Estimated by a model fitted to DFT

ML-r2SCAN gives the +3 state of B_int in Cu2O in Pn-3m (cuprite) a migration enthalpy of 0.9 eV.
estimated HSE06 gives Cr(i) with charge +1 in ZrO2 in P42/nmc (tetragonal) a migration barrier of 2.2 eV.
surrogate r2SCAN gives mobile interstitial Fe carrying total charge 0 in ZnSe in F-43m (zinc-blende) a migration barrier of 0.53 eV.
ML-HSE06 predicts that a nearest-neighbor pair of a Mn atom at an interstitial site and substitutional Ti on the Hf sublattice in monoclinic HfO2 (remark: shallow levels aren't counted) has a transition level above valence band (+5/+4) of 0.87 eV.
ML-HSE06 predicts that Fe substituting for Zr adjacent to the Se_O substitutional defect in Hf0.5Zr0.5O2 in hafnia's polar orthorhombic form, with Hf and Zr in alternate (001) planes (remark: shallow levels aren't counted) has a transition level above valence band (+4/+3) of 0.88 eV.
ML-estimated HSE06 gives the first-neighbour pair formed by the B monovacancy and a single N atom replacing As in zinc-blende BAs (remark: shallow levels aren't counted) a location of ε(-2/-3) above the valence band edge of 1.64 eV.
ML-predicted HSE06 gives the interstitial Fe atom carrying total charge 0 in InGaZnO4 (ordered crystalline) a diffusion barrier of 0.55 eV.
ML-predicted HSE06 gives the Co_i defect and Al at a site normally held by Ga side by side in β-Ga2O3 in C2/m a binding energy in the neutral charge state of -0.04 eV.
ML-predicted HSE06 predicts that a Na atom at an interstitial site beside B at a Mo site in molybdenite (MoS2) in P63/mmc has a binding energy (positive if they attract) (B_Mo(-1) + Na_i(+1) → B_Mo–Na_i(0)) of 0.78 eV.
estimated HSE06 gives the In-on-Ga substitution paired with a single K interstitial at nearest-neighbour distance in zinc-blende GaSb a pair binding energy (In_Ga(0) + K_i(+1) → In_Ga–K_i(+1)) of 0.05 eV.
ML-predicted HSE06 gives the Mn_i-N_i complex in wurtzite ZnO a defect-pair binding energy for Mn_i(+1) + N_i(0) → Mn_i–N_i(+1) of 1.87 eV.
surrogate HSE06 predicts that antimony at a carbon site next to a carbon vacancy in C in Fd-3m has a fixed-charge binding energy for Sb_C(+1) + v_C(-1) → Sb_C–v_C(0) of 9.06 eV.